Machine-learning estimates, not calculations

estimated r2SCAN+rVV10 gives rhombohedral calcium stannate (0001)/rhombohedral cesium oxide (0001) a work of separation of 0.39 J/m².
estimated r2SCAN+rVV10 gives Fdd2 Ag2O3(010) on Fm-3m Li2Se(110) a work of separation of 2.13 J/m².
estimated r2SCAN+rVV10 gives cubic cobalt(II,III) oxide (100)/tetragonal Sr₃Ti₂O₇(001) a work of separation of 2.16 J/m².
estimated r2SCAN+rVV10 predicts that rhombohedral RbSmO₂(101̄4)/cubic lithium bromide (110) has a work of separation of 0.59 J/m².
estimated r2SCAN+rVV10 gives Pnma GdGaO3(100) on Fm-3m SnTe(110) a work of separation of 0.49 J/m².
estimated r2SCAN+rVV10 gives hexagonal cobalt(0001)/hexagonal Ti₂AlN(0001) a work of separation of 5.23 J/m².
estimated r2SCAN+rVV10 gives cubic yttrium hexaboride (111)/cubic yttrium monoselenide (100) a work of separation of 1.09 J/m².
estimated r2SCAN+rVV10 predicts that tetragonal molybdenum disilicide (110)/hexagonal zirconium diboride (101̄1) has a work of separation of 3.63 J/m².
estimated r2SCAN+rVV10 gives the interface between strontium(111) and carbon(0001) (graphite structure) (remark: this method failed its lab check) a work of separation of 0.68 J/m².
estimated r2SCAN+rVV10 predicts that Fm-3m Co(111) on Cc Cu2SiS3(010) (remark: this method failed a lab check: work of separation) has a work of separation of 2.09 J/m².
estimated r2SCAN+rVV10 predicts that cubic titanium carbide (100)/tetragonal praseodymium oxybromide (001) (remark: this method failed a lab check: work of separation) has a work of separation of 0.3 J/m².
estimated r2SCAN+rVV10 predicts that hexagonal tungsten carbide (101̄0)/monoclinic tantalum diantimonide (101̄) has a work of separation of 1.83 J/m².
estimated r2SCAN+rVV10 gives Fd-3m LaPt2(111) on Fm-3m CoSi2(111) a work of separation of 2.85 J/m².
estimated r2SCAN+rVV10 gives Fm-3m SrF2(110) on Fm-3m Mg2Ge(111) a work of separation of 0.89 J/m².
estimated r2SCAN+rVV10 predicts that orthorhombic silver thiophosphate (010)/orthorhombic InGaN₂(110) [wurtzite (10-10)] has a work of separation of 0.74 J/m².
estimated r2SCAN+rVV10 gives cubic HfW₂(111)/titanium dioxide (101) [P4₂/mnm] (remark: this method failed a lab check: work of separation) a work of separation of 3.51 J/m².
estimated r2SCAN+rVV10 gives cubic LaPt₂(111)/orthorhombic barium metasilicate (001) (remark: this method failed a lab check: work of separation) a work of separation of 1.13 J/m².
estimated r2SCAN+rVV10 predicts that Pm-3m NdCd(100) on Pnma ZrGe(010) has a work of separation of 2.46 J/m².
estimated r2SCAN+rVV10 gives cubic trinickel silicide (111)/tetragonal lithium hydroxide (001) (remark: this method failed a lab check: work of separation) a work of separation of 0.36 J/m².
estimated r2SCAN+rVV10 predicts that cubic Co₂MnAl(100)/cubic platinum(100) has a work of separation of 5.98 J/m².
estimated r2SCAN+rVV10 gives Pnma Sr3SiO(100) on Pm-3m K3AuO(110) a work of separation of 1.32 J/m².
estimated r2SCAN+rVV10 predicts that cubic palladium diarsenide (100)/tetragonal Ir₃Si(001) has a work of separation of 3.21 J/m².
estimated r2SCAN+rVV10 gives cubic indium monotelluride (110)/tetragonal CdZnTe₂(001) [zincblende (100)] (remark: this method failed a lab check: work of separation) a work of separation of 0.48 J/m².
estimated r2SCAN+rVV10 predicts that hexagonal hafnium(101̄0)/cubic NdCd(110) has a work of separation of 2.63 J/m².
estimated r2SCAN+rVV10 predicts that I-42d ZnSiAs2(100) on P4mm BaTiO3(100) has a work of separation of 0.4 J/m².
estimated r2SCAN+rVV10 gives hexagonal magnesium(0001)/cubic YPd₃(111) a work of separation of 2.36 J/m².
estimated r2SCAN+rVV10 predicts that orthorhombic Cu₂SnTe₃(010)/cubic LaPd₃(100) has a work of separation of 1.95 J/m².
estimated r2SCAN+rVV10 predicts that cubic gold(110)/cubic ZrRh₃(100) has a work of separation of 3.79 J/m².
estimated r2SCAN+rVV10 predicts that cubic tetrairon nitride (110)/tetragonal ruthenium dioxide (110) has a work of separation of 3.82 J/m².
estimated r2SCAN+rVV10 predicts that the interface between CuPd(110) and calcium tungstate (112) (scheelite type) (remark: this method failed a lab check: a work of adhesion's change between two substrates) has a work of separation of 0.79 J/m².
estimated r2SCAN+rVV10 predicts that orthorhombic nickel monosilicide (001)/cubic yttrium antimonide (100) has a work of separation of 1.56 J/m².
estimated r2SCAN+rVV10 gives rhombohedral manganese titanate (011̄2)/cubic beryllium selenide (110) a work of separation of 1.06 J/m².